To the reader: each result here is what a machine-learned model estimates the named functional would give, not a calculation or measurement. Some random noise has been added.

The neutral binding energy (referenced to the two isolated neutral defects, positive if pairing is favoured) obtained with ML-predicted HSE06 for a complex of Sb at a site normally held by Si and Be on the Ge sublattice at nearest-neighbour separation in SiGe is 1.85 eV.
Result for CuAu(101) bonded to rhombohedral oxyfluoride-type YOF(0001) with 7.3e14 atoms/cm² of C in between (remark: not checked against measurements), ML-predicted r2SCAN level, interfacial work of separation: 0.01 J/m2.
For an interstitial Nb atom added to a vacancy with one Be on neighbouring lattice sites in silicon, we find the ML-predicted HSE06 sequential binding energy (energy with which the preformed neutral cluster holds one further neutral interstitial) to be 2.7 eV.
Turning to one Zn atom in place of a host Si atom where Ta2AlC meets Si(001) (remark: an idealized interface), the ML-predicted r2SCAN best-site segregation energy (interface minus semiconductor interior) amounts to -2.4 eV.
The ML-predicted r2SCAN segregation energy (best interface site versus semiconductor bulk, negative values favour pile-up) for an interstitial Cl atom at an interface site in the amorphous Y0.8Al0.2O1.5/Si(001) stack (remark: an idealized interface; a learned potential made the glass) is -5.3 eV.
The interstitial detachment energy (cost of moving the added interstitial far from the cluster, all species neutral) that ML-predicted HSE06 assigns to Ge (Fd-3m) containing the Zr_i defect attached to the vacancy-centred B3V cluster is 4.81 eV.
Within the ML-predicted r2SCAN approximation, the interface segregation energy (referenced to the dopant inside the semiconductor, negative if the best interface site attracts it) for Zn at a site normally held by Si at the buried interface of ScGe-covered SiGe(001) (remark: an idealized interface) takes the value -1.79 eV.
The table lists the ML-predicted r2SCAN+rVV10 impurity-modified work of separation for the Ni(001)/rock salt-type TiN(001) boundary decorated with 12.4 atoms/nm² of B (remark: this method has passed no lab check, and failed one on pairs that react) as 2.9 J/m2.
Applied to HfC(110) (rock salt structure) covered first with 7.7e14 atoms/cm² of F and then with V(110) (remark: not checked against measurements), ML-predicted r2SCAN gives the relaxed work of adhesion as 1.95 J/m².
The entry for Ir(111) in contact with monazite-type LaPO4(001) across an interface containing 0.29 ML of Mg (remark: not checked against measurements) records the ML-predicted r2SCAN work of separation (relaxed, with the impurity staying on whichever surface gives the lower energy) as 1.1 J/m2.
Note that the ML-predicted HSE06 defect-pair binding energy (all species neutral, positive for attraction) for Ge substituting for Hf immediately neighbouring the Cu-on-Zr substitution in Hf0.5Zr0.5O2 in hafnia's polar orthorhombic form, with Hf and Zr in alternate (001) planes is 0.12 eV.
As for delafossite-type PdCoO2(01-12) covered first with 2.9e14 B atoms per square centimetre and then with Pt(001) (remark: not checked against measurements), the work of adhesion (energy per area to part the interface into relaxed surfaces, leaving the impurity where the energy is lower) with ML-predicted r2SCAN comes out at 1.9 J/m2.
